Estimates, from a fitted model

For each compound: ML-estimated fundamental gap [electron-volts]; ML-estimated Debye temperature [K]
Ho2SO6 | 6.90 400
Na4MgSi1.9Mo0.1Se6 | 2.46 230
NaIn0.81Fe0.19O2 | 2.74 440
AgCdCeSe3 | 1.75 190
Sb2Zr2O7 | 3.44 390
Ge0.76TePb0.24 | 0.50 180
NaTmV2O7 (P21/c) | 2.92 380
Pb0.03Fe0.97I2 | 4.64 130
ZnSn0.5Si0.5As2 | 1.29 310
As0.6P0.4 | 0.21 260
SrHgSe2 | 1.62 180
Rb2Mo2Se2O11 | 3.29 260
Ba0.98Sr0.02PO3 | 6.59 330
CuIn0.4Zn0.6Se2 | 1.22 240
Cs2K2ZrCo2F12 | 4.12 280
Al0.8In0.2P | 2.41 450
CeTl2Ta0.2P1.8S7 | 2.18 190
LiTaMoS6 | 1.41 230
Ba3GaSe4I | 2.78 180
Sr3VO5 | 1.44 390
NdBiFe2O6 | 1.87 400
Ga0.2Y1.8Se3 | 1.90 260
Ba0.11Pb0.89S | 0.99 200
Sr2ZnS2Cl2 | 3.47 280
PrMnS3 (Pnma) | 1.21 310
CsTaSe2O7 | 4.50 250
K0.48Li5.52PS5I | 3.41 280
YSb0.95Ge0.05Pt | 0.18 280
Ni2Ti3O8 | 2.46 590
CeOBiSe2 (P4/nmm) | 0.38 200
Al7Sb3P4 | 1.79 380
Lu3In2Tb3O12 | 4.29 390